ML-r²SCAN predicts that RaPbO4 in P-1 (remark: without LO-TO splitting) has a highest Γ-point phonon frequency of 794 cm^-1.
ML-r²SCAN predicts that S7Sb2Ti2 in Fd-3m (remark: without LO-TO splitting) has a highest Γ-point phonon frequency of 355 cm^-1.